Estimated by a model fitted to DFT

formula, functional, remark, result
Al(111)/anti-rutile-structured Ti2N(111) stack, ML-r2SCAN+rVV10, "this method has passed no lab check, and failed one on pairs that react", separation work 2.43 J/m²
HfRu(110) on Si(110), ML-r2SCAN+rVV10, this method failed a lab check: work of separation, ideal work of separation (W_sep) 3.9 J/m²
Pmmn Cu3Al(021) on P6/mmm YCo5(0001), ML-r2SCAN+rVV10, -, ideal work of separation (W_sep) 3.84 J/m²
ScAs(100) on Pr2O2S(01-11), ML-r2SCAN+rVV10, this method failed a lab check: work of separation, ideal work of separation (W_sep) 1.08 J/m²
LaPt2(110) on Ni3S2(01-12), ML-r2SCAN+rVV10, -, ideal work of separation (W_sep) 3.17 J/m²
P63/mmc Hf(10-11) on I41/a BaWO4(001), ML-r2SCAN+rVV10, this method failed a lab check: work of separation, ideal work of separation (W_sep) 2 J/m²
TbMg(110) on CaNb2O6(100), ML-r2SCAN+rVV10, this method failed a lab check: work of separation, ideal work of separation (W_sep) 0.79 J/m²
Ta(110) on TbPO4(110), ML-r2SCAN+rVV10, this method failed a lab check: work of separation, ideal work of separation (W_sep) 1.69 J/m²
CuPd(110)/tugarinovite-structured MoO2(−101) stack, ML-r2SCAN+rVV10, "this method has passed no lab check, and failed one on pairs that react", separation work 1.2 J/m²
Ti2AlN(0001) on Li2PdO2(011), ML-r2SCAN+rVV10, this method failed a lab check: work of separation, ideal work of separation (W_sep) 5.13 J/m²
monoclinic MoO2(10-1) on Al4C3(0001), ML-r2SCAN+rVV10, this method failed a lab check: work of separation, ideal work of separation (W_sep) 1.18 J/m²
Sb(0001) on TiAl-ended Ti3AlC(111) (antiperovskite structure), ML-r2SCAN+rVV10, "this method has passed no lab check, and failed one on pairs that react", separation work 1.89 J/m²